Machine-learning estimates, not calculations

## InP(110) [F-43m] covered by V8N(100) [P42/mnm]
ML-predicted r²SCAN+rVV10 results
remark: this method failed a lab check: work of separation
work of separation: 3.27 J/m²

## PaAs(100) [Fm-3m] covered by Pd3Sn(100) [Pm-3m]
ML-predicted r²SCAN+rVV10 results
work of separation: 3.44 J/m²

## F-43m LiAlGe(110) on Pnma CaZrO3(001)
ML-predicted r²SCAN+rVV10 results
work of separation: 1.75 J/m²

## YbIn(110) [Pm-3m] covered by Li(100) [Im-3m]
ML-predicted r²SCAN+rVV10 results
work of separation: 1.41 J/m²

## AlInAs2(100) [P-4m2] [zincblende (110)] covered by LaOCl(001) [P4/nmm]
ML-predicted r²SCAN+rVV10 results
work of separation: 0.43 J/m²

## Ra(110) [Im-3m] covered by LaNi2(111) [Fd-3m]
ML-predicted r²SCAN+rVV10 results
work of separation: 1.02 J/m²

## P4/mmm CuAu(001) on F-43m NbRuSb(100)
ML-predicted r²SCAN+rVV10 results
remark: this method failed a lab check: work of separation
work of separation: 2.93 J/m²

## I4/mmm TiAl3(001) on P4/nmm Bi2OS2(001)
ML-predicted r²SCAN+rVV10 results
remark: this method failed a lab check: work of separation
work of separation: 1.94 J/m²